Zn3TeS2 (Pm-3m, cubic) was studied in ML-r2SCAN+rVV10, where its effective mass (holes) equals 0.58 m₀.
Within ML-DFT-r2SCAN, SiO2/HfO2 (amorphous, oxide dipole layer with Li/Ti = 75/25) (remark: a learned potential made the glass; this method failed a lab check; the HfO2 is largely crystalline) is found to have a ΔVt of -0.780 V.
Cs2Rb3FeO6 (C2/m) was studied in ML-DFT-r2SCAN, where its electron effective mass equals 7.0 m₀.
SrMg2Si2Ag2 (P4/mnc, tetragonal) was studied in ML-DFT-r2SCAN, where its estimated band gap equals 0.00 eV.
Within ML-r2SCAN+rVV10, amorphous 41.8Ta2O5·40Nb2O5·18.2ZrO2 (remark: a learned potential made the glass) is found to have a Young's modulus of 80 GPa.
Within ML-r2SCAN+rVV10, amorphous Ga72Si22Zn6 oxide (remark: a learned potential made the glass) is found to have a density of 4.44 g/cm^3.
the Cu (100) [Fm-3m]/Ba2ZnO3 (001) [C2/c] interface was studied in ML-r2SCAN+rVV10 with HSE06 band edges (remark: this method failed a lab check), where its electron injection barrier equals 1.59 eV.
Within ML-DFT-r2SCAN, amorphous Ni56Ta5B39 (remark: a learned potential made the glass; the modulus is about 15% above a fully relaxed glass's) is found to have a Young's modulus of 182 GPa.
As2Se2O (C2/m, monoclinic) (for T = 300 K) was studied in ML-r2SCAN+rVV10, where its isotope-pure lattice thermal conductivity (LTC) equals 1.75 W/mK.
amorphous (B2O3)0.653(TiO2)0.182(SrO)0.165 was studied in ML-r2SCAN with HSE06's shift (remark: a learned potential made the glass; this method failed a lab check), where its estimated Tauc gap equals 4.70 eV.
a (001)-oriented Zr2AlSi2 surface (C2/c, monoclinic) was studied in ML-DFT-r2SCAN, where its workfunction equals 4.16 eV.
Within ML-DFT-HSE06, KFeTi3O8 (Cm, monoclinic) is found to have a ΔEf of -2.80 eV/atom.